Surrogate-model predictions

formula  symmetry  case  theory  remark  result
hexagonal La2O3  -  mobile interstitial As, q = +1  estimated r2SCAN  -  migration barrier 1.11 eV
m-hafnium dioxide  -  In substituting for Hf paired with interstitial vanadium  ML-hybrid DFT (HSE06)  -  pairing energy ((In_Hf–vanadium_i)′′ formed from In_Hf′ + vanadium_i′, > 0 is attractive) 0.17 eV
crystalline InGaZnO4, with Ga and Zn ordered in rows  -  nearest-neighbor pair of Sr replacing an In atom and Na on the In site  surrogate HSE06  -  binding energy (positive if they attract) (between neutral defects) 0.93 eV
α-Al2O3  -  Be on Al's site next to Si on Al's site  ML-predicted HSE06  -  binding energy of the +2 complex -0.08 eV
low quartz (SiO2)  -  Ba_Si-Zr_Si pair  ML-HSE06  -  binding energy (positive if they attract) (Ba_Si(-2) + Zr_Si(0) → Ba_Si–Zr_Si(-2)) 0.23 eV
TiO2  P42/mnm  Zn on Ti moving with a neighbouring V_Ti in charge state -6, rutile  ML-r2SCAN  -  migration barrier 1.59 eV
CaF2  Fm-3m  Be on Ca's site next to a vacancy of F  surrogate HSE06  -  binding energy (positive if they attract) (Fermi level at the conduction band's bottom) -0.03 eV
4H-SiC  -  Mg_Si-Sc_C complex  surrogate HSE06  shallow levels aren't counted  ε(+3/+2) referenced to the valence band edge 0.04 eV